Machine-learning estimates, not calculations

estimated r2SCAN+rVV10 gives CoAl(110) grown on LuMg(100) a work of separation W_sep of 3.3 J m-2.
estimated r2SCAN+rVV10 gives Pt(100) grown on PtS(101) (remark: this method failed a lab check: work of separation) a work of separation W_sep of 2.5 J m-2.
estimated r2SCAN+rVV10 predicts that BiTi8O7(010) grown on AgScSe2(10-12) (remark: this method failed a lab check: work of separation) has a work of separation W_sep of 1.1 J m-2.
estimated r2SCAN+rVV10 predicts that TiRu(110) grown on PbTe(110) (remark: this method failed a lab check: work of separation) has a work of separation W_sep of 1.9 J m-2.
estimated r2SCAN+rVV10 gives LaPd3(110) grown on Sr(0001) a work of separation W_sep of 2.3 J m-2.
estimated r2SCAN+rVV10 gives NdZn(110) grown on orthorhombic BiVO4(010) (remark: this method failed a lab check: work of separation) a work of separation W_sep of 2 J m-2.
estimated r2SCAN+rVV10 predicts that Ti2AlC(0001) grown on Co2Al9(001) has a work of separation W_sep of 4 J m-2.
estimated r2SCAN+rVV10 gives PrHg(110) grown on AlInN2(010) [wurtzite (10-10)] (remark: this method failed a lab check: work of separation) a work of separation W_sep of 2.5 J m-2.
estimated r2SCAN+rVV10 gives I4/mcm Ni2B(101) on Fm-3m YPo(100) a work of separation W_sep of 2.4 J m-2.
estimated r2SCAN+rVV10 predicts that R-3 Mo3Te4(10-11) on Pm-3m YMg(110) has a work of separation W_sep of 1.9 J m-2.
estimated r2SCAN+rVV10 predicts that Zr2InN(0001) grown on NdPt2(111) has a work of separation W_sep of 3.5 J m-2.
estimated r2SCAN+rVV10 gives CoAl(110) on TaC(001) (rock salt structure) (remark: this method has passed no lab check, and failed one on pairs that react) a work of separation W_sep of 2.8 J m-2.
estimated r2SCAN+rVV10 gives AuSn4(001) grown on LaBi(100) a work of separation W_sep of 0.9 J m-2.
estimated r2SCAN+rVV10 gives bcc W(100) grown on K2Se3(110) (remark: this method failed a lab check: work of separation) a work of separation W_sep of 2.5 J m-2.
estimated r2SCAN+rVV10 gives FePd(001) grown on Cr5B3(001) a work of separation W_sep of 6.1 J m-2.
estimated r2SCAN+rVV10 predicts that Fe3Al2Si4(021) grown on MnIr(112) has a work of separation W_sep of 4.1 J m-2.
estimated r2SCAN+rVV10 predicts that Rh(100) grown on Zn(0001) has a work of separation W_sep of 4 J m-2.
estimated r2SCAN+rVV10 gives GaAs(110) grown on K2O(110) a work of separation W_sep of 0.9 J m-2.
estimated r2SCAN+rVV10 gives ScRh3(110) grown on TiC(100) a work of separation W_sep of 3.3 J m-2.
estimated r2SCAN+rVV10 gives RuB2(001) grown on AgYTe2(101) (remark: this method failed a lab check: work of separation) a work of separation W_sep of 1.8 J m-2.
estimated r2SCAN+rVV10 gives P63/mmc Cd(10-11) on P63/mmc Tm(0001) a work of separation W_sep of 2.3 J m-2.
estimated r2SCAN+rVV10 predicts that TiAl(101) on MgSiN2(100) (β-NaFeO2 structure) (remark: this method failed its lab check) has a work of separation W_sep of 2.6 J m-2.
estimated r2SCAN+rVV10 gives Cu2SnTe3(010) grown on Ca2PI(0001) (remark: this method failed a lab check: work of separation) a work of separation W_sep of 0.2 J m-2.
estimated r2SCAN+rVV10 gives SrTiO3(100) grown on Sr2NI(11-20) a work of separation W_sep of 1.4 J m-2.